Surrogate-model predictions

Task: estimate the surrogate r2SCAN+rVV10 result for a W2B(101)/HoTl(110) stack.
Answer: work of separation 3.51 J/m2

Task: estimate the surrogate r2SCAN+rVV10 result for a NdAlO3(11-20)/YAlO3(100) stack.
Answer: work of separation 3.14 J/m2